Estimates for ideal, clean interfaces

Fm-3m aluminum(100)/F-43m aluminum phosphide (100) interface
functional: ML-predicted r²SCAN+rVV10
remark: this method failed a lab check: work of separation
ideal work of separation (W_sep): 1.39 J/m²

I4/mmm VNi3(001)/P-3m1 nickel ditelluride (0001) interface
functional: ML-predicted r²SCAN+rVV10
ideal work of separation (W_sep): 2.4 J/m²